Surrogate-model predictions

When a hexagonal Nb5N6 (10-10)/orthorhombic ZnGeN2 (010) stack is calculated with ML-r²SCAN+rVV10 (remark: this method failed a lab check: work of separation), the interfacial work of separation is 3.17 J m⁻². When I41md NbAs(101) on Fm-3m LaTe(100) is calculated with ML-r²SCAN+rVV10, the interfacial work of separation is 1.96 J m⁻².